Estimated by a model fitted to DFT

4H-SiC, 0 state of Cu_Si bound to a nearest-neighbour Si vacancy by surrogate r2SCAN -> rate-limiting migration barrier 3.7 eV
monoclinic HfO2, Nb on Hf's site next to Nb on Hf's site by ML-estimated HSE06 -> binding energy (positive if they attract) (Nb_Hf(0) + Nb_Hf(0) → Nb_Hf–Nb_Hf(0)) 0.13 eV
alpha-Al2O3 (space group R-3c), nearest-neighbour pair of one P atom in place of a host O atom and substitutional P on the O site by ML-estimated HSE06 (remark: shallow levels aren't counted) -> energy of the +2/+1 transition above the valence band top 2.93 eV
silicon, Ag occupying one Si site with one Pt atom in place of a host Si atom as its nearest neighbour by ML-HSE06 -> binding energy (positive if they attract) (Fermi level at the valence band's top) 1.25 eV
wurtzite AlN, As_N-Na_i pair by surrogate HSE06 -> binding energy (positive if they attract) (between neutral defects) 0.22 eV
wurtzite GaN, complex of C substituting for N and W on the Ga site by ML-estimated HSE06 -> binding energy (positive if they attract) (C_N(-1) + W_Ga(+1) → C_N–W_Ga(0)) 1.04 eV
SiO2 (space group P3221), migration of interstitial antimony, α-quartz, charge +1 by ML-estimated r2SCAN -> long-range migration barrier 0.49 eV